Surrogate-model predictions

## wurtzite AlN [P63mc], complex of one As atom in place of a host N atom and a vacancy on the Al sublattice at nearest-neighbour separation
surrogate HSE06 results
stabilization energy of the pair in As_N(0) + v_Al(-3) → As_N–v_Al(-3): 1.55 eV

## 4H-SiC [P63mc], complex of a Cu interstitial and an O atom at an interstitial site
surrogate HSE06 results
binding energy of the -1 complex: 1.55 eV

## ZrO2 [P21/c], W_i in charge state +3, monoclinic
ML-r2SCAN results
rate-limiting migration barrier: 2.73 eV

## wurtzite GaN [P63mc], first-neighbour pair formed by one Li atom in an interstitial position and a vacant Ga site
ML-predicted HSE06 results
remark: shallow levels aren't counted
-1/-2 charge-state transition energy above the VBM: 1.47 eV

## theta-Al2O3, extra, interstitial lithium atom beside interstitial iron
estimated HSE06 results
binding energy of the complex formed via Fe_i(0) + Li_i(-1) → Fe_i–Li_i(-1): 0.68 eV

## monoclinic HfO2, Na on the Hf sublattice and Ti on the Hf sublattice on neighbouring sites
ML-estimated HSE06 results
binding energy for Na_Hf(0) + Ti_Hf(0) → Na_Hf–Ti_Hf(0): 0.48 eV

## c-Si, selenium substituting for silicon beside a La_Si substitution
estimated HSE06 results
remark: shallow levels aren't counted
0/-1 thermodynamic level (from VBM): 1.1 eV